Estimated by a model fitted to DFT

| Compound | Method | Ideal work of separation (W_sep) [J/m2] |
|---|---|---|
| Fm-3m Ir(110)/Fm-3m Co2MnSi(110) stack | surrogate r²SCAN+rVV10 | 5.38 |
| Cmcm ScGe2(021) on Im-3m Nb(100) | surrogate r²SCAN+rVV10 | 3.76 |